Crystal & Space group & System & Method & Result \\
\hline
triclinic Sc2ZrO5 & P-1 & evaluated at temperature T = 300 K & ML-r2SCAN meta-GGA & isotopically pure lattice thermal conductivity 6.9 W/mK \\
tetragonal MgTl2Te4 & I-4 & - & ML-r2SCAN meta-GGA & isotropic average of the lattice thermal conductivity tensor at 300 K without isotopic disorder (phonon Boltzmann equation, r2SCAN meta-GGA) 1.30 W/mK \\
orthorhombic In3O2Cl5 & Pnma & evaluated at temperature T = 300 K & ML-r2SCAN meta-GGA & isotopically pure lattice thermal conductivity 1.58 W/mK \\
orthorhombic K2MgGeTe4 & Fddd & - & ML-r2SCAN+rVV10 & isotropic average of the lattice thermal conductivity tensor at 300 K without isotopic disorder (phonon Boltzmann equation, r2SCAN meta-GGA) 0.46 W/mK \\
orthorhombic Sr2AlTiS5 & Cmc2_1 & evaluated at temperature T = 300 K & ML-r2SCAN meta-GGA & isotopically pure lattice thermal conductivity 2.37 W/mK \\
monoclinic In2TeO6 & P2/c & evaluated at temperature T = 300 K & ML-r2SCAN meta-GGA & isotopically pure lattice thermal conductivity 9.5 W/mK \\
rhombohedral KAl3SnP4 & R3m & evaluated at temperature T = 300 K & ML-r2SCAN+rVV10 & isotopically pure lattice thermal conductivity 11.4 W/mK \\
triclinic BaCaSc2Ag2S6 & P-1 & evaluated at temperature T = 300 K & ML-r2SCAN meta-GGA & isotopically pure lattice thermal conductivity 1.03 W/mK \\